The following values are all machine-learning estimates of the named functional's results, rather than calculations or measurements. Some random noise has been added.

Estimated r2SCAN best-site segregation energy for a single In atom replacing Si sitting between the RhGa (relaxed from COD 1540930) film and the Si(001) surface (remark: an idealized interface): -1.2 eV.
Evaluating the minimum segregation energy (interface minus semiconductor interior, at the most favourable site) for a single S atom replacing Si at the interface of amorphous Hf2La2O7 on Si(001) (remark: an idealized interface; a learned potential made the glass) with estimated r2SCAN gives -1.03 eV.
The short answer is that the estimated r2SCAN segregation energy for Zn substituting for Si at the interface of YTe (relaxed from COD 9008769) on Si(111) (remark: an idealized interface) is -1.6 eV.
In estimated r2SCAN, the interface segregation energy (lowest-energy interface site minus semiconductor bulk site) associated with a single S atom replacing Si at the junction of amorphous ErLaO3 and Si(001) (remark: an idealized interface; a learned potential made the glass) is about -1.4 eV.
We consider an interface between NbC (rock salt) and Si(001) containing one Cu atom in an interstitial position (remark: an idealized interface), for which the estimated r2SCAN best-site segregation energy (interface minus semiconductor interior) is -1.6 eV.
Within estimated r2SCAN, the segregation energy (best interface site versus semiconductor bulk, negative values favour pile-up) for substitutional Sn on the Si site at the Si(111) face beneath a layer of LaCu2 (remark: an idealized interface) comes to about -0.1 eV.
If estimated r2SCAN is used for Se on the Si sublattice at the interface between ZrCr2 and Si(001) (remark: an idealized interface), the resulting interfacial dopant segregation energy is about -1.8 eV.
The table lists the estimated r2SCAN interface segregation energy (referenced to the dopant inside the semiconductor, negative if the best interface site attracts it) for the Li/SiGe(001) interface with substitutional Al on the Si site (remark: an idealized interface) as -1.3 eV.
The estimated r2SCAN value of the segregation energy (energy change on moving the dopant from inside the semiconductor to its most stable interface site) for the ScB12 (relaxed from COD 1511397)/Si(001) heterointerface hosting substitutional Sn on the Si site (remark: an idealized interface) is -0.4 eV.
Property: energy of segregation (dopant at the optimal interface site minus dopant in the semiconductor); system: Pt2Sn3 on Si(001) with the Sn_Si substitutional defect at the interface (remark: an idealized interface); estimated r2SCAN value: about -0.4 eV.
The segregation energy (minimum dopant energy over interface sites minus its energy within the semiconductor) obtained with estimated r2SCAN for an interstitial Al atom at the interface of Si(111) with an overlayer of Rh2Si (Co2Si type) (remark: an idealized interface) is -3.7 eV.
The estimated r2SCAN prediction for the minimum segregation energy (interface minus semiconductor interior, at the most favourable site) of the LaOs2/Si(111) heterointerface hosting Sc at an interstitial site (remark: an idealized interface) is -2.8 eV.
